Q: What does ML-r2SCAN with HSE06 band edges give for interstitial O in Bi4Si3O12 (I-43d) (in the growth that favours it most) (remark: further charges may be stable)?
A: The formation energy ΔEf with the Fermi level at the center of the bandgap is 1.44 eV.

Q: What does ML-r2SCAN with HSE06 band edges give for a Ga atom occupying a Sc lattice site in lanthanum scandium aluminum oxide La2ScAlO6 (P21/c) (optimal growth conditions for forming the defect) (remark: further charges may be stable)?
A: The formation energy ΔEf with the Fermi level at the center of the bandgap is -0.02 eV.

Task: estimate the ML-r2SCAN with HSE06 band edges result for Au in an interstitial position in ordered Mg0.25Cd0.25Zn0.5S (I-42m) (optimal growth conditions for forming the defect) (remark: further charges may be stable).
Answer: formation energy ΔEf with the Fermi level at the center of the bandgap 1.82 eV

Task: estimate the ML-r2SCAN+rVV10 with HSE06 band edges result for a Mg atom occupying a Ga lattice site in gallium(III) antimonide (F-43m) (optimal growth conditions for forming the defect) (remark: further charges may be stable).
Answer: formation energy ΔEf with the Fermi level at the center of the bandgap 0.31 eV

Task: estimate the ML-r2SCAN+rVV10 with HSE06 band edges result for interstitial H in Cs2Te2Se (Cc) (in the growth that favours it most) (remark: further charges may be stable).
Answer: formation energy ΔEf with the Fermi level at the center of the bandgap 1.28 eV

Task: estimate the ML-r2SCAN with HSE06 band edges result for H in an interstitial position in ScSbF8 (C2/m) (optimal growth conditions for forming the defect) (remark: further charges may be stable).
Answer: formation energy ΔEf with the Fermi level at the center of the bandgap -0.04 eV

Q: What does ML-r2SCAN with HSE06 band edges give for a W atom occupying a Ga lattice site in Ru-Ga compound RuGa2 (Fddd) (optimal growth conditions for forming the defect) (remark: further charges may be stable)?
A: The formation energy ΔEf with the Fermi level at the center of the bandgap is 2.73 eV.

Task: estimate the ML-r2SCAN with HSE06 band edges result for a F atom occupying an O lattice site in anhydrous calcium sulfate (Cmcm) (optimal growth conditions for forming the defect) (remark: further charges may be stable).
Answer: formation energy ΔEf with the Fermi level at the center of the bandgap 1.47 eV

Q: What does ML-r2SCAN with HSE06 band edges give for interstitial Se in Sc6TeSe12 (R-3) (optimal growth conditions for forming the defect) (remark: further charges may be stable)?
A: The formation energy ΔEf with the Fermi level at the center of the bandgap is 0.99 eV.

Q: What does ML-r2SCAN with HSE06 band edges give for a Li atom occupying a Zn lattice site in ordered ZnSn0.5Si0.5As2 (I-4) (optimal growth conditions for forming the defect) (remark: further charges may be stable)?
A: The formation energy ΔEf with the Fermi level at the center of the bandgap is 0.13 eV.

Q: What does an ML model of the study of a defect (r2SCAN+rVV10, against HSE06's band edges) give for interstitial Li in Ga2Sc2SbP3 (C2) (remark: further charges may be stable)?
A: The E_form (mid-gap Fermi level, growth conditions favoring the defect) is 0.60 eV.

Q: What does ML-r2SCAN with HSE06 band edges give for N on O's site in RbZn2(HPO4)(PO4) (P-1) (in the growth that favours it most) (remark: further charges may be stable)?
A: The formation energy ΔEf with the Fermi level at the center of the bandgap is 3.53 eV.

Task: estimate the ML model of the study of a defect (r2SCAN+rVV10, against HSE06's band edges) result for an Al atom occupying a Si lattice site in Ge2SiSe6 (C2/c) (remark: further charges may be stable).
Answer: E_form (mid-gap Fermi level, growth conditions favoring the defect) 0.11 eV

Task: estimate the ML-r2SCAN with HSE06 band edges result for an Al atom occupying a Si lattice site in BaCaSiO4 (Pnma) (optimal growth conditions for forming the defect) (remark: further charges may be stable).
Answer: formation energy ΔEf with the Fermi level at the center of the bandgap -0.45 eV

Q: What does ML-r2SCAN+rVV10 with HSE06 band edges give for Sb on Mg's site in MgHgSn2As4 (I-4) (in the growth that favours it most) (remark: further charges may be stable)?
A: The formation energy ΔEf with the Fermi level at the center of the bandgap is 0.57 eV.

Q: What does an ML model of the study of a defect (r2SCAN+rVV10, against HSE06's band edges, with one trapped carrier's self-interaction removed) give for a Br atom occupying a S lattice site in LiMgCd2ZnAlS6 (P1) (remark: further charges may be stable)?
A: The E_form (mid-gap Fermi level, growth conditions favoring the defect) is 0.22 eV.